# ML estimates for materials that may not exist (not first-principles results)

MnScAlS4 (manganese scandium aluminum sulfide) (No. 74) by ML-r²SCAN and PBEsol+U => high-frequency dielectric constant 7.23